Properties predicted by machine learning

Ni migration by the vacancy mechanism in Hf3ZrNiO9 (space group P-1) (charge: 2, path: the easiest) was studied in ML-r²SCAN on a learned potential's paths, where its E_mig equals 2.51 eV.
Within ML-r²SCAN on a learned potential's paths, v(Zn) migration in S₃SeZn₄ (space group No. 215) (ion charge: 2, path: the easiest) is found to have an E_mig of 1.12 eV.
Ba migration by the interstitial mechanism in BaPa(PO4)2 (space group C2/m) (charge: 2, path: the easiest) was studied in ML-r²SCAN on a learned potential's paths, where its E_mig equals 1.58 eV.
Within ML-HSE06 on a learned potential's paths, Sn migration by the interstitial mechanism in Sn4HfTi3O12 (space group P-1) (charge: 2, path: the easiest) is found to have an E_mig of 0.61 eV.
V(In) migration in AlAs₄In₃ (space group No. 218) (ion charge: 3, path: the easiest) was studied in ML-r²SCAN+rVV10 on a learned potential's paths, where its E_mig equals 1.54 eV.
Within ML-r²SCAN on a learned potential's paths, Pd interstitial migration in Pd₁₂V₃Zn (space group No. 123) (path: the easiest) is found to have an E_mig of 0.30 eV.
V(Bi) migration in B₃BiO₆ (space group No. 4) (ion charge: 2, path: the easiest) was studied in ML-HSE06 on a learned potential's paths, where its E_mig equals 2.61 eV.
Within ML-r²SCAN on a learned potential's paths, v(Co) migration in CoLi₂O₂ (space group No. 73) (ion charge: 2, path: the easiest) is found to have an E_mig of 1.03 eV.